Output of a DFT surrogate for possibly hypothetical materials.

According to ML-r2SCAN, monoclinic Gd$_{2}$Te$_{4}$O$_{11}$ (#15) has a low-frequency dielectric constant of 21.3.
At the ML-r2SCAN level, cubic Mg$_{2}$Ta$_{2}$O$_{7}$ (#227) shows a low-frequency dielectric constant of 100.
At the ML-HSEsol level, orthorhombic K$_{2}$LiScP$_{2}$ (#72) shows a low-frequency dielectric constant of 10.7.
At the ML-r2SCAN level, tetragonal BaHfV$_{2}$O$_{8}$ (#119) shows a low-frequency dielectric constant of 16.3.
At the ML-r2SCAN level, monoclinic InZr$_{2}$N$_{3}$ (#11) shows a low-frequency dielectric constant of 42.4.
At the ML-r²SCAN and HSE06 level, tetragonal YScZrO$_{5}$ (#99) shows a low-frequency dielectric constant of 14.9.
At the ML-r²SCAN+U and HSE06 level, monoclinic CuAl$_{2}$(SeO$_{3}$)$_{4}$ (#14) shows a low-frequency dielectric constant of 6.9.
According to ML-r2SCAN, monoclinic Sr$_{2}$BiTaO$_{6}$ (#4) has a low-frequency dielectric constant of 34.6.
According to ML-r²SCAN+U and HSE06, trigonal La$_{5}$CuTi$_{3}$O$_{15}$ (#158) has a low-frequency dielectric constant of 54.5.
According to ML-r2SCAN, tetragonal Ba$_{3}$Sc$_{2}$O$_{6}$ (#139) has a low-frequency dielectric constant of 20.5.
At the ML-r²SCAN+U, with HSE06's ε∞ level, hexagonal CoFeTa$_{4}$O$_{12}$ (#186) shows a low-frequency dielectric constant of 29.8.
At the ML-r2SCAN level, orthorhombic La$_{3}$Y$_{3}$Ge$_{10}$N$_{18}$O$_{2}$ (#57) shows a low-frequency dielectric constant of 19.0.
According to ML-r²SCAN+U and HSE06, rhombohedral Sr$_{2}$FeSbO$_{6}$ (#155) has a low-frequency dielectric constant of 21.5.
According to ML-r²SCANh, tetragonal Tl$_{2}$MgO$_{4}$ (#87) has a low-frequency dielectric constant of 14.5.
At the ML-r2SCAN level, tetragonal Li$_{2}$AgTaTe$_{4}$ (#111) shows a low-frequency dielectric constant of 5.45.
According to ML-r2SCAN, ordered YAl₀.₅In₀.₅GaB₃O₉ (P-1) has a low-frequency dielectric constant of 11.0.
According to ML-r²SCAN+U, with HSE06's ε∞, SrBiGaSiO6 (R3) has a low-frequency dielectric constant of 26.6.
At the ML-r²SCAN+rVV10 and PBEsol+U level, tetragonal Ge$_{9}$Te$_{4}$S$_{16}$ (#82) shows a low-frequency dielectric constant of 10.9.
According to ML-r2SCAN, Ba3SrAg4Sb4 (P2/c) has a low-frequency dielectric constant of 21.3.
At the ML-r2SCAN level, Ba3GaN3H2 (P-1) shows a low-frequency dielectric constant of 21.9.
According to ML-r²SCAN and r²SCAN+rVV10, SiSe3 (P-1) has a low-frequency dielectric constant of 7.2.
According to ML-r²SCANh, rhombohedral HgPb(GdO$_{3}$)$_{2}$ (#148) has a low-frequency dielectric constant of 21.3.
At the ML-r2SCAN level, monoclinic MgCd$_{2}$Se$_{3}$ (#9) shows a low-frequency dielectric constant of 8.6.
According to ML-r2SCAN, tetragonal KZr$_{2}$(AsO$_{4}$)$_{3}$ (#120) has a low-frequency dielectric constant of 11.7.
At the ML-r²SCAN+rVV10 level, DyYO3 (Pnma) shows a low-frequency dielectric constant of 30.2.
According to ML-r²SCAN+rVV10, monoclinic Cs$_{2}$Hg$_{2}$ZnSiSe$_{6}$ (#15) has a low-frequency dielectric constant of 11.6.
According to ML-r2SCAN, hexagonal TaNb$_{3}$NiO$_{11}$ (#182) has a low-frequency dielectric constant of 69.
At the ML-PBE0 level, cubic LaO$_{2}$ (#205) shows a low-frequency dielectric constant of 16.4.
According to ML-r²SCAN and r²SCAN+rVV10, BiSCl (Pnma) has a low-frequency dielectric constant of 38.9.
According to ML-r²SCAN and r²SCAN+rVV10, orthorhombic KBiCl$_{4}$ (#52) has a low-frequency dielectric constant of 9.6.
According to ML-PBEsol+U, orthorhombic Fe$_{3}$MoWSe$_{4}$O$_{4}$ (#19) has a low-frequency dielectric constant of 12.1.
According to ML-r2SCAN, monoclinic ZnNi$_{2}$O$_{4}$ (#8) has a low-frequency dielectric constant of 14.9.